Estimates from a network trained on simulations for possibly hypothetical materials (not simulated directly)

When Sr5As4O15 (P-3m1) is calculated with ML-r2SCAN, the average linear thermal expansion coefficient at 300 K is 14.7 ppm/°C.
We ran ML-r2SCAN on Sm2Mo4O15 (P-1) and found that its isotopically pure average lattice thermal conductivity at 300 K (r2SCAN, BTE) is 1.00 W m⁻¹ K⁻¹.
We ran ML-r²SCAN+rVV10 on Ta4MoOSe9 (R3m) and found that its formation energy per atom is -1.04 eV per atom.
We ran ML-r2SCAN on a dilute Li solute in Ru (P63/mmc) and found that its solution energy referenced to the solute's elemental chemical potential is 1.13 eV.
We ran ML-r²SCAN with HSE06's shift on non-crystalline Ge9Te62Se29 (remark: a learned potential made the glass; this method failed a lab check) and found that its estimated Tauc gap energy E_T is 0.70 eV.
We ran ML-r2SCAN on the (010) face of BaMnO2Se (Cmcm) (from the bulk band edges) and found that its VBM depth below vacuum is 5.47 eV.
We ran an ML model of a dielectric-dependent hybrid+SOC on SrZr0.25Hf0.75O3/SrSnO3 on KNbO3(001) (remark: this method failed a lab check) and found that its CBO (SrSnO3 relative to SrZr0.25Hf0.75O3) is -1.95 eV.
When the (0001) face of Y3CrO6 (R-3) is calculated with an ML model of the study of adsorption in HSE06+D4 (starting from r²SCAN's structures), the energy change on hydrogen adsorption using the HSE06 hybrid functional with Grimme's D4 dispersion is -0.63 eV.